Approximate values from a learned model for possibly hypothetical materials (not calculations):

CaAg3Ge in I4mm by ML-r²SCAN -> absorption of a small sphere in water (700 to 1350 nm) 6.27 μm²/μm³